ML-r²SCAN+rVV10 predicts that a-Ga32Se68 (remark: a learned potential made the glass) has a formation energy of -0.4 eV/atom. ML-r²SCAN+rVV10 predicts that amorphous Si/Zn-doped SnO2 (12 cation % Si and 10 cation % Zn) (remark: a learned potential made the glass) has a formation energy of -1.9 eV/atom. ML-r²SCAN+rVV10 gives a-As7Se51Te42 (remark: a learned potential made the glass) a formation energy of 0.1 eV/atom. ML-r²SCAN+rVV10 predicts that a-Sn0.49La0.4Mg0.11O1.69 (remark: a learned potential made the glass) has a formation energy of -2.6 eV/atom. ML-r²SCAN+rVV10 gives a-Hf0.82Si0.18OxNy (N/(N+O) = 0.76) (remark: a learned potential made the glass) a formation energy of -2.1 eV/atom. ML-r²SCAN+rVV10 gives a-B0.56Si0.26Ti0.18O1.72 (remark: a learned potential made the glass) a formation energy of -2.8 eV/atom. ML-r²SCAN+rVV10 predicts that a-B0.63H0.19C0.12N0.06 (ρ = 2.249 g/cm³) (remark: a learned potential made the glass) has a formation energy of 0.1 eV/atom. ML-r²SCAN+rVV10 predicts that a-Hf0.47Nb0.46Lu0.07O2.195 (remark: a learned potential made the glass) has a formation energy of -3.3 eV/atom. ML-r²SCAN+rVV10 gives a-B40Si31Zr29 (ρ = 2.002 g/cm³) (remark: a learned potential made the glass) a formation energy of -0.2 eV/atom. ML-r²SCAN+rVV10 predicts that a-Ag22O48Se30 (remark: a learned potential made the glass) has a formation energy of -0.6 eV/atom. ML-r²SCAN+rVV10 gives a-Zr0.51Hf0.38Sr0.11O1.89 (remark: a learned potential made the glass) a formation energy of -3.7 eV/atom. ML-r²SCAN+rVV10 predicts that a-Hf0.96Si0.04OxNy (N/(N+O) = 0.5) (remark: a learned potential made the glass) has a formation energy of -2.7 eV/atom. ML-r²SCAN+rVV10 predicts that amorphous Si66Al34 oxynitride with 18% N (remark: a learned potential made the glass) has a formation energy of -2.6 eV/atom. ML-r²SCAN+rVV10 predicts that a-As9Se67Ti24 (remark: a learned potential made the glass) has a formation energy of -0.8 eV/atom. ML-r²SCAN+rVV10 gives a-Al0.49Si0.36Hf0.15OxNy (N/(N+O) = 0.5) (remark: a learned potential made the glass) a formation energy of -2.2 eV/atom. ML-r²SCAN+rVV10 predicts that a-Ga11Sb18Sr31Te40 (remark: a learned potential made the glass) has a formation energy of -0.8 eV/atom.